Machine-learning estimates, not calculations

According to ML-HSE06, one Mg atom in place of a host C atom as a nearest neighbour of a single S atom replacing C in 4H-SiC has a charge-conserving binding energy for Mg_C(+1) + S_C(+2) → Mg_C–S_C(+3) of -0.21 eV.

According to ML-predicted HSE06, a hafnium atom at an interstitial site beside yttrium replacing a hafnium atom in monoclinic HfO2 (remark: shallow levels aren't counted) has a depth of the 0/-1 level below the CBM of 0.65 eV.